Formula	Method	Remark	Formation energy [eV per atom]
non-crystalline TiO$_2$-SiO$_2$ (28 mol% SiO$_2$, balance TiO$_2$)	ML-r2SCAN	a learned potential made the glass	-2.9
non-crystalline Ta$_2$O$_5$-La$_2$O$_3$-Al$_2$O$_3$-SiO$_2$ (molar ratio 52.4:22.9:15.2:9.5)	ML-r2SCAN	a learned potential made the glass	-3.2
amorphous Si44Al35Y21 oxide	ML-r2SCAN	a learned potential made the glass	-3.2
amorphous Sb67Ta31Sc2 oxide	ML-r2SCAN	a learned potential made the glass	-2.1
non-crystalline Si$_{37}$Te$_{34}$Ga$_{16}$Se$_{13}$	ML-r2SCAN+D3	a learned potential made the glass	-0.1
non-crystalline Ge$_{25}$Te$_{75}$	ML-r2SCAN+D3	a learned potential made the glass	0.1
non-crystalline Te$_{74}$S$_{18}$Ga$_8$	ML-r2SCAN+D3	a learned potential made the glass	0.0
non-crystalline As$_{45}$S$_{32}$Se$_{14}$Sb$_9$	ML-r2SCAN+D3	a learned potential made the glass	0.0